Machine-learning estimates, not calculations

Within estimated r2SCAN+rVV10, tetragonal Zr3GeO8 (101) covered by trigonal Ag2F (10-10) (remark: this method failed a lab check: work of separation) is found to have a work of separation W_sep of 1.6 J/m^2.
Within estimated r2SCAN+rVV10, Pnma Cs2S(001) on Cmc21 Bi2SiO5(100) is found to have a work of separation W_sep of 0.91 J/m^2.
Within estimated r2SCAN+rVV10, P-62m TaN(11-20) on Pm-3m TmIn3(100) is found to have a work of separation W_sep of 2.16 J/m^2.
Within estimated r2SCAN+rVV10, C49-type HfSi2 (101) with a Cd (0001) overlayer (remark: this method has passed no lab check, and failed one on pairs that react) is found to have a work of separation W_sep of 1.48 J/m^2.
Within estimated r2SCAN+rVV10, orthorhombic PdGe (101) covered by cubic ZrN (100) is found to have a work of separation W_sep of 1.99 J/m^2.
Within estimated r2SCAN+rVV10, CsCl-type YbPd (110) covered by tetragonal Nb3Si2 (110) is found to have a work of separation W_sep of 3.36 J/m^2.
Within estimated r2SCAN+rVV10, hexagonal Be (10-11) covered by orthorhombic ScGe (010) is found to have a work of separation W_sep of 2.25 J/m^2.
Within estimated r2SCAN+rVV10, cubic Rb2S (111) covered by cubic Laves phase HfMo2 (111) (remark: this method failed a lab check: work of separation) is found to have a work of separation W_sep of 1.58 J/m^2.
I4/mmm In(101) on Fddd TiSi2(111) was studied in estimated r2SCAN+rVV10, where its work of separation W_sep equals 1.22 J/m^2.
Within estimated r2SCAN+rVV10, orthorhombic SrCaSn (100) covered by fcc Cu (110) (remark: this method failed a lab check: work of separation) is found to have a work of separation W_sep of 1.69 J/m^2.
Within estimated r2SCAN+rVV10, Pnma Ru4Si3(001) on P-3m1 Rb2PtC2(10-10) (remark: this method failed a lab check: work of separation) is found to have a work of separation W_sep of 0.57 J/m^2.
Within estimated r2SCAN+rVV10, hexagonal K3Bi (10-10) covered by hexagonal Ta2GaC (0001) (remark: this method failed a lab check: work of separation) is found to have a work of separation W_sep of 1.16 J/m^2.
Within estimated r2SCAN+rVV10, Ti(0001) on SiO2(100) (rutile structure) (remark: this method failed a lab check: a work of adhesion's change between two substrates) is found to have a work of separation W_sep of 2.23 J/m^2.
P-31m CaSb2O6(10-12) on Pm-3m TlCl(100) was studied in estimated r2SCAN+rVV10, where its work of separation W_sep equals 0.49 J/m^2.
orthorhombic NbB (010) covered by orthorhombic AuSn4 (010) was studied in estimated r2SCAN+rVV10, where its work of separation W_sep equals 3.19 J/m^2.
Within estimated r2SCAN+rVV10, Im-3m Nb(110) on R-3c Zr3O(10-11) is found to have a work of separation W_sep of 3.34 J/m^2.
Within estimated r2SCAN+rVV10, Pm-3m MgAu(100) on Pm-3n Nb3Sn(100) is found to have a work of separation W_sep of 2.91 J/m^2.
Pm-3m ScAl3(110) on Pm-3m Ni3Si(110) was studied in estimated r2SCAN+rVV10, where its work of separation W_sep equals 4.5 J/m^2.
Within estimated r2SCAN+rVV10, orthorhombic Ag2SiO3 (001) covered by cubic LaTe (100) (remark: this method failed a lab check: work of separation) is found to have a work of separation W_sep of 1.96 J/m^2.
Within estimated r2SCAN+rVV10, Pm-3m ThRh3(111) on Pm-3m HfIr3(111) is found to have a work of separation W_sep of 4.94 J/m^2.
Sn-ended 211 MAX-type Zr2SnC (0001) with a Ba (110) overlayer was studied in estimated r2SCAN+rVV10 (remark: this method has passed no lab check, and failed one on pairs that react), where its work of separation W_sep equals 2.13 J/m^2.
β-W (100) covered by hexagonal C (0001) was studied in estimated r2SCAN+rVV10, where its work of separation W_sep equals 0.9 J/m^2.
Within estimated r2SCAN+rVV10, cubic Rb2S (111) covered by monoclinic Pd7Se2 (100) (remark: this method failed a lab check: work of separation) is found to have a work of separation W_sep of 0.76 J/m^2.
Within estimated r2SCAN+rVV10, cubic ZnSe (111)A covered by cubic PtSn2 (111) (remark: this method failed a lab check: work of separation) is found to have a work of separation W_sep of 0.87 J/m^2.
Within estimated r2SCAN+rVV10, tetragonal InGaP2 (112) [zincblende (110)] covered by tetragonal V3B2 (201) (remark: this method failed a lab check: work of separation) is found to have a work of separation W_sep of 2.61 J/m^2.
I4/mmm Hf3Te2(001) on P63/mmc Co(0001) was studied in estimated r2SCAN+rVV10, where its work of separation W_sep equals 0.97 J/m^2.
hexagonal WC (10-10) covered by tetragonal Ta2Ni (110) was studied in estimated r2SCAN+rVV10, where its work of separation W_sep equals 5.88 J/m^2.
SiC (10−10) (4H type) with a Re (0001) overlayer was studied in estimated r2SCAN+rVV10 (remark: this method failed its lab check), where its work of separation W_sep equals 3.62 J/m^2.
cubic Laves phase YPt2 (111) covered by orthorhombic Pd3Te2 (010) was studied in estimated r2SCAN+rVV10, where its work of separation W_sep equals 2.97 J/m^2.
orthorhombic ZrTe5 (021) covered by tetragonal NbAs (101) was studied in estimated r2SCAN+rVV10, where its work of separation W_sep equals 1.53 J/m^2.
hexagonal Hf5Si3 (0001) covered by MoSi2-type TaNi2 (110) was studied in estimated r2SCAN+rVV10, where its work of separation W_sep equals 4.43 J/m^2.
Within estimated r2SCAN+rVV10, tetragonal CuGaSe2 (101) covered by orthorhombic RuB2 (110) (remark: this method failed a lab check: work of separation) is found to have a work of separation W_sep of 1.56 J/m^2.